VZrCa2O6 (C2/m) / ML-r2SCAN+U / maximum sphere-projected spin moment: 0.8 Bohr magnetons
FeKSePo (C2/m) / ML-r2SCAN+rVV10 / maximum sphere-projected spin moment: 3.2 Bohr magnetons
Y2NiTe2 (Ibam) / ML-r2SCAN+rVV10 / maximum sphere-projected spin moment: 0.2 Bohr magnetons
Mn2RbBr2Cl3O3 (C2/c) / ML-r2SCAN+U+rVV10 / maximum sphere-projected spin moment: 3.1 Bohr magnetons
PdIr2CsS4 (P-3m1) / ML-r2SCAN meta-GGA / maximum sphere-projected spin moment: 0.4 Bohr magnetons
PtMnTe4 (P2/m) / ML-r2SCAN+rVV10 / maximum sphere-projected spin moment: 3.7 Bohr magnetons
Ti2VAuN (P4/mmm) / ML-r2SCAN meta-GGA / maximum sphere-projected spin moment: 1.3 Bohr magnetons
MnHfP2O8 (I-4m2) / ML-r2SCAN+U / maximum sphere-projected spin moment: 4.3 Bohr magnetons